Rough figures, taken from calculations and perturbed at random

[approximate HSE06] α-Al2O3, substitutional Hf on the Al sublattice beside Ga in place of one Al atom: binding energy (positive if they attract) (Ga_Al(0) + Hf_Al(-1) → Ga_Al–Hf_Al(-1)) = 2.22 eV